A fitted model's guesses for real and hypothetical materials.

With ML-r2SCAN, we obtain for orthorhombic CrGa₃V₁₂ (Pmmm, orthorhombic) a shear wave velocity of 3.33 km s⁻¹. With ML-r2SCAN, we obtain for tetragonal InPd₅Rh₄ (P4/mmm, tetragonal) a shear wave velocity of 2.48 km s⁻¹.